ML-r2SCAN+rVV10 with HSE06 band edges predicts that GeTe (100) (Fm-3m) on top of CaSnF6 (11-20) (R-3) has a VBO (GeTe relative to CaSnF6) of 6.93 eV.